Be$_{2}$GeO$_{4}$ [Imma] was studied in ML-HSE06 hybrid DFT, where its E$_{f}$ equals -2.27 eV per atom.

Within ML-r2SCAN meta-GGA, Li$_{4}$Bi$_{3}$ [Pmmm] is found to have a predicted band gap of 0.00 eV.